Estimates, from a fitted model

For each compound: ML-estimated bandgap [eV]; ML-estimated Debye temperature θ_D [K]; ML-estimated formation enthalpy per atom [eV atom⁻¹]; ML-estimated thermal conductivity k [W/(cm K)]
monoclinic Cd2SbAsS5 (P2_1) is 2.0 207 -0.44 0.0070
AgCr6S8 is 1.0 313 -0.79 0.019
W2ErSbO9 is 3.4 314 -2.42 0.016
Ti1.83V0.17O3 is 0.31 655 -3.12 0.045
ZnIn0.99Pb0.01GaS4 is 3.2 289 -0.90 0.030
Ba0.6Be0.4Te is 2.5 185 -1.37 0.012
Tl3VSeS3 (I-43m) is 1.6 138 -0.58 0.0032
DyAgW2O8 is 3.5 298 -2.38 0.018
ScSbO4 is 4.3 611 -2.65 0.28
Zn0.25Cd0.75Te is 1.6 173 -0.52 0.026
Ba0.7Sr0.3F2 is 10.3 301 -4.19 0.031
AlMg2SrN3 is 3.3 568 -1.11 0.035
W4Y4SrBaO20 is 4.1 370 -3.07 0.022
tetragonal GaLa4SbS9 (P4_12_12) is 2.2 270 -1.84 0.009
Na0.99CsLi0.01TiO3 is 4.0 342 -2.68 0.014
Ga1.7Sb0.3Te0.15 is 0.73 226 -0.11 0.069